Properties predicted by machine learning for possibly hypothetical materials (not calculations)

## hexagonal Ca2Cu5Zn4 in P6/mmm, hexagonal
ML-DFT (r2SCAN) results
bulk resistivity times mean free path along the axis where the product is largest: 15.1 ×10⁻¹⁶ Ω m²

## orthorhombic Sb6Rh2Au in Immm, orthorhombic
ML-DFT (r2SCAN) results
bulk resistivity times mean free path along the axis where the product is largest: 31.5 ×10⁻¹⁶ Ω m²

## tetragonal MnGa2Si3 in P-4m2, tetragonal
ML-DFT (r2SCAN) results
bulk resistivity times mean free path along the axis where the product is largest: 47.9 ×10⁻¹⁶ Ω m²

## orthorhombic CaRu2AgN in Cmcm, orthorhombic
ML-DFT (r2SCAN) results
bulk resistivity times mean free path along the axis where the product is largest: 30.9 ×10⁻¹⁶ Ω m²

## Ca8ScTi8Pt8F in I4/mmm
ML-DFT (r2SCAN) results
bulk resistivity times mean free path along the axis where the product is largest: 86 ×10⁻¹⁶ Ω m²

## tetragonal Cu5Ag2Zn in I4/mmm, tetragonal
ML-DFT (r2SCAN) results
bulk resistivity times mean free path along the axis where the product is largest: 8.8 ×10⁻¹⁶ Ω m²

## monoclinic Sc4Ge2Si3N3 in C2/c, monoclinic
ML-DFT (r2SCAN) results
bulk resistivity times mean free path along the axis where the product is largest: 86 ×10⁻¹⁶ Ω m²

## monoclinic Ti4Hf2Sn3As3 in C2/c, monoclinic
ML-DFT (r2SCAN) results
bulk resistivity times mean free path along the axis where the product is largest: 27.9 ×10⁻¹⁶ Ω m²

## monoclinic Sc2Ir4Ga3 in C2/m, monoclinic
ML-DFT (r2SCAN) results
bulk resistivity times mean free path along the axis where the product is largest: 37.0 ×10⁻¹⁶ Ω m²

## orthorhombic DyNiSc2 in Cmcm, orthorhombic
ML-DFT (r2SCAN) results
bulk resistivity times mean free path along the axis where the product is largest: 31.5 ×10⁻¹⁶ Ω m²

## triclinic LaAuInAl in P1, triclinic
ML-DFT (r2SCAN) results
bulk resistivity times mean free path along the axis where the product is largest: 47.2 ×10⁻¹⁶ Ω m²

## monoclinic VNbSi4 in C2/m, monoclinic
ML-DFT (r2SCAN) results
bulk resistivity times mean free path along the axis where the product is largest: 16.3 ×10⁻¹⁶ Ω m²

## tetragonal ScFeCu4Nb2 in P4/mmm, tetragonal
ML-DFT (r2SCAN) results
bulk resistivity times mean free path along the axis where the product is largest: 26.3 ×10⁻¹⁶ Ω m²

## Ti5IrGa2 in I4/mmm
ML-DFT (r2SCAN) results
bulk resistivity times mean free path along the axis where the product is largest: 34.3 ×10⁻¹⁶ Ω m²

## orthorhombic Mn4Sn8GeBi3 in Fmmm, orthorhombic
ML-r²SCAN+rVV10 results
bulk resistivity times mean free path along the axis where the product is largest: 23.6 ×10⁻¹⁶ Ω m²

## La2IrAg in P21/m
ML-DFT (r2SCAN) results
bulk resistivity times mean free path along the axis where the product is largest: 22.6 ×10⁻¹⁶ Ω m²